Values estimated by a neural network for real and hypothetical materials (not calculations).

HfMo14Nb (#65) by ML-DFT (r2SCAN) → volume-specific absorption cross-section σ_abs/V of a small sphere in H₂O (400–700 nm) 10 μm²/μm³
Ca3BiAu3 (Imm2) by ML-DFT (r2SCAN) → volume-specific absorption cross-section σ_abs/V of a small sphere in H₂O (400–700 nm) 20 μm²/μm³
Ru2MnSn (Fm-3m) by ML-DFT (r2SCAN) → volume-specific absorption cross-section σ_abs/V of a small sphere in H₂O (400–700 nm) 11 μm²/μm³
Hf3Zr7Fe14Ni7P18 (#164) by ML-DFT (r2SCAN) → volume-specific absorption cross-section σ_abs/V of a small sphere in H₂O (400–700 nm) 14 μm²/μm³
Y3IrTe2 (#71) by ML-r²SCAN+rVV10 → volume-specific absorption cross-section σ_abs/V of a small sphere in H₂O (400–700 nm) 7.8 μm²/μm³
Zr5Ga (#123) by ML-DFT (r2SCAN) → volume-specific absorption cross-section σ_abs/V of a small sphere in H₂O (400–700 nm) 15 μm²/μm³
Sc2CuNiPt2Au9 (#121) by ML-DFT (r2SCAN) → volume-specific absorption cross-section σ_abs/V of a small sphere in H₂O (400–700 nm) 15 μm²/μm³
Ho3ZnIn2Pt (#99) by ML-DFT (r2SCAN) → volume-specific absorption cross-section σ_abs/V of a small sphere in H₂O (400–700 nm) 18 μm²/μm³